Rough figures, taken from calculations and perturbed at random.

Applied to a pair made of H in an interstitial position and N replacing O in rutile SnO2 (P4_2/mnm, tetragonal), approximate HSE06 hybrid DFT gives the E_bind (isolated defects minus complex) for neutral pair from neutral constituents as 2.39 eV.
What does approximate r²SCAN+rVV10 with HSE06 band edges give for the conduction-band offset (ZnF2 minus ZnTe) of a ZnF2(110)/ZnTe(110) junction? -0.73 eV.
Using approximate r2SCAN meta-GGA, we find that the 2D migration barrier in the (0 0 1) plane for Al hopping between interstitial positions in ZrO2 (P4_2/nmc, tetragonal, tetragonal, 3+ charge state) (remark: 1 of the search's elastic bands or relaxations gave no result, which could hide a lower path; The r2SCAN search in 96 sites also met a path whose top is at only about 2.1 eV) is 3.5 eV.
Approximate r2SCAN meta-GGA predicts the segregation energy E_seg from the In0.25Ga0.75As interior for the In0.25Ga0.75As/GaAs(001) heterojunction with an interfacial Cu interstitial (0.78×10¹⁴ cm⁻²) to be 0.13 eV.
For Al on Mg's site next to B on Mg's site in MgO (Fm-3m) (remark: Al_Mg–B_Mg(-1) has rearranged away from the named sites; Al_Mg–B_Mg can rearrange into a lower defect), the (+/-) defect level above the top of the valence band at the approximate HSE06 hybrid DFT level of theory is 5.6 eV.
Approximate HSE06 + SOC conduction-band offset (In0.875Ga0.125As minus In0.3125Al0.375Ga0.3125Sb) for In0.3125Al0.375Ga0.3125Sb/InGaAs (In fraction 0.875), coherently strained to (110)-oriented GaSb: -1.20 eV.
In the case of a pair made of H in an interstitial position and Ba replacing Hf in monoclinic HfO2 (P2_1/c, monoclinic), the metastable (2-/3-) defect level below the bottom of the conduction band from approximate HSE06 hybrid DFT is 2.57 eV.
Evaluating the E_c − E_F at the interface for AlF3(10−10) (rhombohedral trifluoride type) with a NiAl(110) overlayer with approximate r²SCAN+rVV10 with HSE06 band edges gives 2.13 eV.
Method: approximate HSE06 + SOC; property: valence-band offset (In0.9375Ga0.0625As0.3125P0.6875 minus In0.8125Al0.1875P); structure: In0.9375Ga0.0625As0.3125P0.6875/InAlP (In fraction 0.8125), coherently strained to (001)-oriented InP; value: 0.28 eV.
Checked the approximate HSE06 + SOC conduction-band offset (Al0.75Ga0.25N minus Al0.5625Ga0.4375N) for AlGaN (Al fraction 0.5625)/AlGaN (Al fraction 0.75), coherently strained to (0001)-oriented AlN and got about 0.2 eV.
Based on approximate HSE06 hybrid DFT, the E_bind (isolated defects minus complex) for neutral pair from neutral constituents for a pair made of a Sc vacancy and Zr replacing Sc in cubic Sc2O3 (Ia-3, cubic) is estimated at 3.32 eV.
The approximate r²SCAN+rVV10 with HSE06 band edges number for the E_F − E_v at the interface of Na2O(111) covered by Co2FeGa(111) (remark: this method failed a lab check: a barrier's change between two metals on one substrate) is about 3.66 eV.
At the approximate r²SCAN+rVV10 with HSE06 band edges level, the E_c − E_F at the interface for hexagonal BN(0001) covered by Ni3P(110) (remark: this method failed a lab check: a barrier's change between two metals on one substrate) is about 3.07 eV.
The work per unit area to separate the interface without relaxation that approximate r2SCAN meta-GGA assigns to largely disordered PtY on amorphous HfO2 with 7 O/nm² between them (remark: a learned potential made the glass) is about 4.18 J/m2.
Our approximate HSE06 hybrid DFT estimate of the E_bind (isolated defects minus complex) for (N_S–O_S)^{0} from N_S^{0} + O_S^{0} for a pair made of O replacing S and N replacing S in tungstenite (WS2) (P6_3/mmc, hexagonal) (remark: N_S–O_S(0) has its parts in two layers) is about 0.1 eV.
Based on approximate r²SCAN+rVV10 with HSE06 band edges, the conduction-band offset (MoTeS minus ZrSe2) for the MoTeS/ZrSe2 vdW heterojunction is estimated at -0.08 eV.
